crystal; space group; case; method; result
Li3Tl2Br5; C2/m, #12; -; ML-r2SCAN+rVV10; mh 0.99 mₑ
ScHf6N9; P-31m, #162; -; ML-HSE06 with spin-orbit coupling where it matters, averaged at 300 K, over all directions; avg. mh* at the HSE06 level 0.74 mₑ
Mn5O9F; P1; -; ML-r2SCAN+U+rVV10; mh 6.2 mₑ
Sr3MnTa2O9; P31c, #159; -; ML-r2SCAN; mh 5.1 mₑ
BiN3S4Cl4; P-1, #2; -; ML-r2SCAN+rVV10; mh 6.8 mₑ
C18H10Cl2Sb2O2; P-1, #2; -; ML-r2SCAN+rVV10; mh 3.9 mₑ
BaCaTaN3; P-1, #2; -; ML-r2SCAN; mh 2.40 mₑ
AgZnInTe3; Cm, #8; -; ML-r2SCAN; mh 0.42 mₑ
Zn3MgMn4O12; Im-3; -; ML-r2SCAN+U; mh 2.15 mₑ
Cs2Li2TiS4; P4_2/mcm, #132; -; ML-r2SCAN+rVV10; mh 1.46 mₑ
Ag3TlZr2O6; C2/m, #12; -; ML-r2SCAN; mh 1.14 mₑ
C10H12La2O16; P21/c; -; ML-r2SCAN+rVV10; mh 8.6 mₑ
Ra2BaIrO6; Ibam, #72; -; ML-r2SCAN; mh 4.4 mₑ
Rb2(OH)I; P21/m; -; ML-r2SCAN+rVV10; mh 4.6 mₑ
KLuGe2O6; C2/c, #15; -; ML-r2SCAN; mh 4.7 mₑ
Pb2BeS3; P-3m1, #164; carriers: both; ML-HSE06 with spin-orbit coupling where it matters, averaged at 300 K, over all directions; avg. mh* at the HSE06 level 0.34 mₑ